Estimated by a model fitted to DFT

Formula	Theory	Remark	Work of separation [J/m²]
CaTi2O4 (001) (Cmcm)/HfW2 (111) (Fd-3m)	ML-predicted r2SCAN+rVV10	-	2.9
FeSn (20-21) (P6/mmm)/Zr5Te4 (110) (I4/m)	ML-predicted r2SCAN+rVV10	-	1.1
Pm-3m ErMg(111) on I4/mcm Ir3Si(101)	ML-predicted r2SCAN+rVV10	-	4.4
LuIr2 (100) (Fd-3m)/NiGe (011) (Pnma)	ML-predicted r2SCAN+rVV10	-	3.8
Pd2Si (0001) (P-62m)/HfO2 (111) (Fm-3m)	ML-predicted r2SCAN+rVV10	this method failed a lab check: work of separation	1.1
RbBr (100) (Fm-3m)/GeO2 (10-11) (P3121)	ML-predicted r2SCAN+rVV10	-	0.3
MoP (0001) (P-6m2)/SrMg (100) (Pm-3m)	ML-predicted r2SCAN+rVV10	-	2.5
Nb3Au (100) (Pm-3n)/TiRu (110) (Pm-3m)	ML-predicted r2SCAN+rVV10	-	4.4
TaTe2 (20-1) (C2/m)/TiSi (210) (Pnma)	ML-predicted r2SCAN+rVV10	-	0.8
ScRh3 (100) (Pm-3m)/TlBiTe2 (0001) (R-3m)	ML-predicted r2SCAN+rVV10	this method failed a lab check: work of separation	1.8
P63mc MgTe(10-10) on R-3m NaHoS2(10-11)	ML-predicted r2SCAN+rVV10	-	0.5
Fm-3m Co2MnSi(110) on Fm-3m TbTe(100)	ML-predicted r2SCAN+rVV10	-	1.9
Fe (110) (Im-3m)/NdPt2 (100) (Fd-3m)	ML-predicted r2SCAN+rVV10	-	3.5
Rb2S3 (110) (Cmc21)/AgCu2PS4 (010) (Pmn21)	ML-predicted r2SCAN+rVV10	-	0.4
AuI (001) (P42/ncm)/SrN6 (001) (Fddd)	ML-predicted r2SCAN+rVV10	-	0.2
Au (110) (Fm-3m)/BiI3 (01-12) (R-3)	ML-predicted r2SCAN+rVV10	this method failed a lab check: work of separation	0.8